Predictions of a model fitted to DFT for possibly hypothetical materials (not first-principles results)

Calculations on beryllium in an interstitial position (Be_i) in Ca2Bi2Se5 (No. 164) (in the growth that favours it most) with ML-r2SCAN+rVV10 with HSE06 band edges (remark: further charges may be stable) yield a midgap formation energy of 0.85 eV.

With ML-r2SCAN+rVV10 with HSE06 band edges, we obtain for a tellurium vacancy (V_Te) in Ag2HgSiTeSe3 (No. 8) (in the growth that favours it most) (remark: further charges may be stable) a midgap formation energy of 1.21 eV.

With ML-r2SCAN with HSE06 band edges, we obtain for Zr vacancy in HfZrO4 (P-1) (in the growth that favours it most) (remark: further charges may be stable) a midgap formation energy of 3.01 eV.

Calculations on nickel in an interstitial position (Ni_i) in ZnInAsSe (No. 160) with an ML model of the study of a defect (r2SCAN+rVV10, against HSE06's band edges) (remark: further charges may be stable) yield a formation energy of the defect with the Fermi level at mid-gap, under growth conditions that favour it of 1.73 eV.

With ML-r2SCAN with HSE06 band edges, we obtain for a sulfur vacancy (V_S) in In4Ge2Se7S3 (No. 5) (in the growth that favours it most) (remark: further charges may be stable) a midgap formation energy of 0.98 eV.

With ML-r2SCAN with HSE06 band edges, we obtain for a sodium-on-beryllium antisite defect (Na_Be) in Na4Be3O5 (No. 15) (in the growth that favours it most) (remark: further charges may be stable) a midgap formation energy of 0.79 eV.

With an ML model of the study of a defect (r2SCAN, against HSE06's band edges, with one trapped carrier's self-interaction removed), we obtain for C on O's site in Fr2PbO2 (P-1) (remark: further charges may be stable) a formation energy of the defect with the Fermi level at mid-gap, under growth conditions that favour it of 5.44 eV.

Calculations on substitutional copper on the silver site (Cu_Ag) in YAgSe2 (No. 19) (in the growth that favours it most) with ML-r2SCAN with HSE06 band edges (remark: further charges may be stable) yield a midgap formation energy of 0.24 eV.

Calculations on an oxygen vacancy (V_O) in Na2Nb4O11 (No. 9) (in the growth that favours it most) with ML-r2SCAN with HSE06 band edges (remark: further charges may be stable) yield a midgap formation energy of -1.66 eV.

Calculations on substitutional indium on the cadmium site (In_Cd) in CdAl2Te4 (No. 82) (in the growth that favours it most) with ML-r2SCAN+rVV10 with HSE06 band edges (remark: further charges may be stable) yield a midgap formation energy of 0.27 eV.

Calculations on substitutional selenium on the antimony site (Se_Sb) in FrSrSb (No. 129) (in the growth that favours it most) with ML-r2SCAN+rVV10 with HSE06 band edges (remark: further charges may be stable) yield a midgap formation energy of 0.33 eV.

With an ML model of the study of a defect (r2SCAN+rVV10, against HSE06's band edges), we obtain for Te on Br's site in Mg2KGaBr6 (P21/m) (remark: further charges may be stable) a formation energy of the defect with the Fermi level at mid-gap, under growth conditions that favour it of 0.66 eV.